At the ML-DD-RSH-CAM level, a vacancy on the Si sublattice (V_Si) in orthorhombic Ag2SiTe2S (Cmc2_1) (remark: further charges may be stable) shows a transition level above valence band (0/-1) of 0.50 eV.
At the ML-DFT-r2SCAN level, hexagonal Hf2PtB2 (P-6m2) shows a shear modulus of 94 GPa.